ML-r²SCAN gives MgRhNiSn (space group Pm) an average volume per atom of 15.3 Å3/atom.